Approximate values: calculated results with some random noise added.

Entry for Sb_Si at the a-Zr0.50Si0.50/Si contact (plane 5, site 1, 4 Si neighbours, sample 2): approximate r²SCAN (Ansatz, unrelaxed, spin orbit: False) energy change on segregation from the bulk = about -0.08 eV.
The short answer is that the approximate HSE06+SOC energy change on segregation from the bulk for Al_Si at the a-Ti0.50Si0.50/Si contact (plane 4, site 1, 4 Si neighbours, sample 14) is about -0.7 eV.
Approximate r²SCAN (VASP, unrelaxed, k points: 4, spin orbit: False) energy change on segregation from the bulk for the In_Si defect coordinated to 3 Ti and 3 Si at site 1 in plane 1 of Si/a-Ti0.50Si0.50 junction sample 11: about -1.49 eV.
The approximate HSE06 (Ansatz, unrelaxed) value of the energy change on segregation from the bulk for Ga for Ge in plane 3 (site 5, with 2 Ge and 2 Si as neighbours) at a contact of amorphous Ti0.50(Si,Ge)0.50 on Si0.5Ge0.5, wide sample 7 is -0.58 eV.
